README: all listed values are machine-learned estimates of what the stated method would give and should not be cited as calculations or measurements. Some random noise has been added.

The binding energy obtained with ML-HSE06 for a single Nb interstitial and one Au atom in an interstitial position on neighbouring sites in SiGe (F-43m) (remark: all defects neutral) is 1.1 eV.
Checked the ML-HSE06 binding energy (energy released when two neutral defects form a neutral pair) for the 1NN complex of Ca occupying one Si site with one Cd atom in place of a host Si atom in silicon and got 1.54 eV.
Note that the ML-HSE06 defect binding energy (pair and separate parts all uncharged, positive means bound) for the first-neighbour pair formed by Ca substituting for Ge and the Be-on-Ge substitution in SiGe is 1.07 eV.
The predicted defect binding energy (pair and separate parts all uncharged, positive means bound) for a complex of one La atom in place of a host Ge atom and substitutional Co on the Si site at nearest-neighbour separation in SiGe, ordered as zinc blende (the real alloy is random), using ML-HSE06, is 2.0 eV.
Estimated pair binding strength (energy by which the neutral pair lies below its separate neutral constituents) for Li on a host lattice site and one N atom in an interstitial position side by side in silicon (ML-HSE06): 2.0 eV.
Question: For an interstitial Na atom trapped by a monovacancy with one As substituted in its first shell in silicon, what is the sequential binding energy (energy with which the preformed neutral cluster holds one further neutral interstitial) in ML-HSE06? Answer: 2.01 eV.
The ML-HSE06 value of the total neutral-cluster binding energy for a vacant site bordered by two B and one Bi in substitutional positions in Si (Fd-3m) is 3.6 eV.
Question: For a single Mn atom replacing Ge immediately neighbouring a substitutional Li atom in Ge, what is the neutral complex binding energy in ML-HSE06? Answer: 0.98 eV.
Our ML-HSE06 estimate of the pair stabilization energy (energy saved by combining two neutral defects into a neutral complex) for the first-neighbour pair formed by vanadium occupying one Si site and one Sc atom in place of a host Si atom in silicon is about 3.3 eV.
We report the ML-HSE06 stepwise interstitial binding energy for interstitial Mo held at a monovacancy with one N substituted in its first shell in Ge (remark: all defects neutral) as 4.74 eV.
This section concerns an extra vanadium atom between lattice sites added to a cluster of four B substituted next to a vacancy in Si, whose neutral-interstitial binding energy in ML-HSE06 is about 3.4 eV.
For a system consisting of silicon containing the Cr_i defect attached to a vacant site bordered by one N in substitutional positions, the ML-HSE06 capture energy (drop in energy on adding one neutral interstitial to the neutral cluster) is 2.88 eV.
Estimated total neutral-cluster binding energy for the vacancy-dopant cluster Ga3V in silicon (ML-HSE06): 4.1 eV.
Within ML-HSE06, the total binding energy for the vacancy-dopant cluster S2Se2V in Ge (remark: all defects neutral) comes to 8.58 eV.
The ML-HSE06 value of the total association energy (energy released when the vacancy and all dopants come together, all species neutral) for a vacant site bordered by three N and one Sn in substitutional positions in Si (Fd-3m) is 8.1 eV.
When a complex of one vacancy and three B on adjoining lattice sites in Si (Fd-3m) with the Cu_i defect attached is treated with ML-HSE06, the incremental binding energy (separate cluster and interstitial minus the combined complex, all neutral) is about 3.0 eV.
